Surrogate-model predictions

{"compound": "Im-3m Nb(111) on C2/c PrNbO4(22-1)", "method": "surrogate r²SCAN+rVV10", "remark": "this method failed a lab check: work of separation", "work of separation [J/m²]": 2.13}
{"compound": "film of Fm-3m NbC (100) on I4/mcm Co2B (101)", "method": "surrogate r²SCAN+rVV10", "work of separation [J/m²]": 3.68}